Formula, Functional, Remark, Result
"SiGe (Ge content 43.75%)–Ge heterointerface, strained to Si0.75Ge0.25 (001)", ML-HSE06+SOC, this method failed a lab check, barrier height for holes going from Si0.5625Ge0.4375 to Ge -0.61 eV
"AlAsSb (Sb content 93.75%)–InAsP (P content 62.5%) heterointerface, strained to In0.625Al0.375Sb (001)", ML-HSE06+SOC, this method failed a lab check, barrier height for holes going from AlAs0.0625Sb0.9375 to InAs0.375P0.625 0.12 eV
"Al0.25Ga0.75As0.125P0.875–AlGaP (Al content 18.75%) heterointerface, strained to GaP (001)", ML-HSE06+SOC, this method failed a lab check, barrier height for holes going from Al0.25Ga0.75As0.125P0.875 to Al0.1875Ga0.8125P 0.08 eV
"AlGaAs (Al content 75%)–AlP heterointerface, strained to Zn0.375Mg0.625S (110)", ML-HSE06+SOC, this method failed a lab check, barrier height for holes going from Al0.75Ga0.25As to AlP 0.75 eV